Estimates, from a fitted model

compound | ML-estimated hardness [GPa]
Ag1.99Cu0.01Zn0.92Fe0.08SnS4: 2.11
Na3In2CoSbS8: 1.47
Fe0.86Ni0.14As: 8.5
CrIAu: 1.39
Mo0.17W0.83C: 26.2
Ca2GeSe4: 2.28
NiB2: 19.1
CoRh2: 1.56
Al3PS3 (R3m): 4.37
B3Fe7: 12.2
Ca2PtNi2: 4.06
Tl4SiTe3: 1.17
GdMgTl: 2.20
PrAgGe (P-62m): 3.34
Ni0.8I0.2: 2.32
Nd3Tb2Mg9Tl: 2.40
TbV6Se8: 3.76
TaVNbW: 4.93
Yb2SrTe2Mo2O14: 5.4
Co2TiC: 11.9
TmNb12Te15: 3.18
Ni3W: 6.3
GdGa3C3: 9.9
Ta0.98Re0.02: 1.56
Zn3Al2Si6O18: 10.4
CdZrCo4: 6.4
Sb0.44As2.56S2: 1.22
Y3Sc5O12: 11.4
Mn3.77Ge0.23 (P63/mmc): 6.8
TmTi0.01Cr0.99O3: 13.4
HoB6: 23.0
Fe2Si3: 11.8